The numbers that follow are not calculations or measurements: all are machine-learned estimates of what the specified method would give. Some random noise has been added.

The ML-predicted r2SCAN meta-GGA data give the best-site segregation energy for interstitial Sc at the boundary between Ge(110) and a film of Hf<sub>3</sub>Ge<sub>2</sub> (remark: an idealized interface) as -2.7 eV.
Checked the ML-predicted HSE06 hybrid DFT binding energy Eb for neutral pair from neutral constituents (positive = bound) for an arsenic-for-germanium substitution next to interstitial iron in zinc blende SiGe (an ordered alloy) and got about 0.67 eV.
Applied to Mn on Ge's site next to interstitial F in zinc-blende SiGe (F-43m, an ordered alloy), ML-predicted HSE06 hybrid DFT gives the binding energy Eb for neutral defects (positive if bound) as 1.3 eV.
The value we adopt for the ML-predicted r²SCAN+rVV10 relaxed adhesion energy (work per area to split the interface, minimized over which surface keeps the impurity) of a film of Cu(001) on Si<sub>2</sub>N<sub>2</sub>O(010) with an amount of H equivalent to 1/2 ML at the interface (remark: this method failed its lab check) is about 1.4 J m-2.
The ML-predicted r2SCAN meta-GGA functional places the dopant segregation energy (best interface site relative to the semiconductor interior, negative if the interface is preferred) for substitutional B located at the Si(001)/RhGa boundary (remark: an idealized interface) at about -0.9 eV.
For CaO(110) covered first with 3.1e14 Cl atoms per square centimetre and then with Mo(110) (remark: not checked against measurements), we find the ML-predicted r2SCAN meta-GGA work of adhesion (energy per area to part the interface into relaxed surfaces, leaving the impurity where the energy is lower) to be 0.4 J m-2.
For the complex formed by S on a lattice site and an interstitial Pt atom in α-Ge, the ML-predicted HSE06 hybrid DFT E_b (neutral defects, positive if bound) is 1.3 eV.
The full dissociation energy (cost of separating the cluster into a vacancy and individual dopants, all neutral) obtained with ML-predicted HSE06 hybrid DFT for the vacancy-dopant cluster SnInV in diamond-cubic Ge (Fd-3m) is 1.8 eV.
The table lists the ML-predicted r2SCAN meta-GGA energy of segregation (dopant at the optimal interface site minus dopant in the semiconductor) for one Be atom in place of a host Ge atom placed at the CuAl<sub>2</sub>-on-Ge(110) interface (remark: an idealized interface) as -0.8 eV.
If ML-predicted r2SCAN meta-GGA is used for the Ta<sub>2</sub>AlC (MAX phase)/Si(001) interface with a single Cl interstitial (remark: an idealized interface), the resulting segregation energy (energy change on moving the dopant from inside the semiconductor to its most stable interface site) is about -2.89 eV.
Our ML-predicted HSE06 hybrid DFT estimate of the incremental binding energy (separate cluster and interstitial minus the combined complex, all neutral) for the defect in diamond cubic Si (No. 227) made by adding the Zn interstitial to a cluster of one Te substituted next to a vacancy is 4.59 eV.
